Estimates for ideal, clean interfaces

Formula; Method; Remark; Result
cubic LiBr(110) covered by cubic RuTe2(100); surrogate r2SCAN+rVV10; -; ideal work of separation (W_sep) 0.31 J m-2
rock salt-type ZrC(001) with a Pt3Sn(111) overlayer; surrogate r2SCAN+rVV10; this method has passed no lab check, and failed one on pairs that react; separation work 2.59 J m-2
tetragonal Ir3Si(101) covered by tetragonal MnIr(112); surrogate r2SCAN+rVV10; -; ideal work of separation (W_sep) 4.61 J m-2
hexagonal Cd(10-10) covered by trigonal ZrTe2(0001); surrogate r2SCAN+rVV10; -; ideal work of separation (W_sep) 0.58 J m-2
Pnma PtSi(101) on P63/mmc Hf3Al3C5(0001); surrogate r2SCAN+rVV10; -; ideal work of separation (W_sep) 3.25 J m-2
tetragonal Si3Ge(112) [diamond structure (110)] covered by tetragonal SnO(001); surrogate r2SCAN+rVV10; -; ideal work of separation (W_sep) 0.87 J m-2
Sr(001) on SrMoO4(001) (scheelite structure); surrogate r2SCAN+rVV10; this method failed a lab check: a work of adhesion's change between two substrates; separation work 0.81 J m-2
P63mc BeO(0001)A on P42/mnm MgF2(101); surrogate r2SCAN+rVV10; -; ideal work of separation (W_sep) 1.27 J m-2
R-3m RbLuO2(10-14) on P21/c BaO2H2(001); surrogate r2SCAN+rVV10; -; ideal work of separation (W_sep) 0.94 J m-2
trigonal SnS2(0001) covered by matlockite-type BaHCl(001); surrogate r2SCAN+rVV10; -; ideal work of separation (W_sep) 0.29 J m-2
I4/mmm ZrAl3(001) on Pm-3m ScF3(100); surrogate r2SCAN+rVV10; this method failed a lab check: work of separation; ideal work of separation (W_sep) 0.78 J m-2
orthorhombic Cr3C2(101) covered by orthorhombic Cu2SnTe3(010); surrogate r2SCAN+rVV10; -; ideal work of separation (W_sep) 1.94 J m-2
cubic BaSnO3(110) covered by cubic Ir(100); surrogate r2SCAN+rVV10; this method failed a lab check: work of separation; ideal work of separation (W_sep) 2.24 J m-2
orthorhombic Sb2Se3(101) covered by hexagonal Hf5Si3(10-11); surrogate r2SCAN+rVV10; this method failed a lab check: work of separation; ideal work of separation (W_sep) 2.29 J m-2
CsCl-type ErMg(110) covered by orthorhombic YGe3(010); surrogate r2SCAN+rVV10; -; ideal work of separation (W_sep) 2.9 J m-2
orthorhombic Zn2SnO4(001) [spinel (100)] covered by cubic ScAs(100); surrogate r2SCAN+rVV10; this method failed a lab check: work of separation; ideal work of separation (W_sep) 1.48 J m-2